At the ML-r²SCAN+rVV10 level, orthorhombic CaIn2S4 (calcium indium sulfide) (Imma) shows an electron effective mass of 0.181 mₑ.

At the ML-r²SCAN+rVV10 level, triclinic S5H22B11OPb (P-1) shows an electron effective mass of 2.26 mₑ.

At the ML-r²SCAN+rVV10 level, monoclinic Sr5BeHg3Te4S5 (P2_1/m) shows an electron effective mass of 0.33 mₑ.

According to ML-r²SCAN+U+rVV10, monoclinic Rb2CrBr4 (C2/m) has an electron effective mass of 4.9 mₑ.

At the ML-r²SCAN+U level, Y3CoAl2O9 (P-3m1) shows an electron effective mass of 1.62 mₑ.

At the ML-r²SCAN+rVV10 level, monoclinic Tl4SiAsH3O12 (P2_1) shows an electron effective mass of 0.42 mₑ.

According to ML-r2SCAN, CsBeBr3 (P212121) has an electron effective mass of 0.39 mₑ.

At the ML-r²SCAN+rVV10 level, monoclinic ordered K2.5Na2Li0.5TlAs2 (P2/m) shows an electron effective mass of 0.38 mₑ.

At the ML-r²SCAN+U level, CoPdF6 (R-3) shows an electron effective mass of 4.0 mₑ.

According to ML-r²SCAN+rVV10, monoclinic LiMgBrCl2 (P2_1/m) has an electron effective mass of 0.40 mₑ.

At the ML-r²SCAN+rVV10 level, rhombohedral C16H24MgKO10 (R3) shows an electron effective mass of 14.1 mₑ.

According to ML-r2SCAN, FrY(BH4)4 (I41/a) has an electron effective mass of 2.16 mₑ.

According to ML-r2SCAN, monoclinic NaCaPSe4 (P2_1/m) has an electron effective mass of 0.66 mₑ.

At the ML-r2SCAN level, Ba4Ta2O9 (C2/c) shows an electron effective mass of 1.16 mₑ.

According to ML-r²SCAN+rVV10, cubic Rb2NaTlCl6 (Fm-3m) has an electron effective mass of 0.54 mₑ.

At the ML-r2SCAN level, GeNb(PO4)3 (R3c) shows an electron effective mass of 4.4 mₑ.

At the ML-r²SCAN+rVV10 level, trigonal ZnGa2C8N8 (P-3m1) shows an electron effective mass of 1.51 mₑ.

According to ML-r²SCAN+rVV10, orthorhombic BaTl2Ga2Te5 (Cccm) has an electron effective mass of 0.32 mₑ.

At the ML-r2SCAN level, Cs3Cr2H9 (Pnma) shows an electron effective mass of 2.8 mₑ.

According to ML-r2SCAN, CsAlTi2O6 (C2/c) has an electron effective mass of 8.8 mₑ.

According to ML-r²SCAN+U, monoclinic SrMnGeO5 (C2/m) has an electron effective mass of 2.53 mₑ.

At the ML-r²SCAN+U level, tetragonal CsNa2CrO4 (I-42m) shows an electron effective mass of 4.6 mₑ.

According to ML-r2SCAN, Ac3Ti3RuO12 (P1) has an electron effective mass of 3.9 mₑ.

At the ML-r²SCAN+U+rVV10 level, triclinic C14H30TeN2O16 (P-1) shows an electron effective mass of 7.0 mₑ.